ML-HSE06 predicts that As on Ga's site in InGaAs2 (I-42d) (remark: further charges may be stable) has a (+/0) level relative to the valence band maximum of 0.69 eV.
ML-r2SCAN+rVV10 with HSE06 band edges gives PbSe(111) [Fm3̄m] on a MgWO₄(010) [P2/c] substrate a valence band discontinuity ΔE_v (positive if higher in PbSe) of 3.86 eV.
ML-r2SCAN+rVV10 and HSE06 predicts that La3F8 (P21/c) has a static k value of 11.6.
ML-r2SCAN+rVV10 with HSE06 band edges predicts that 1L-h-BN on a Ti₂CCl₂ electrode (remark: this method failed a lab check) has an E_c − E_F at the interface of 3.68 eV.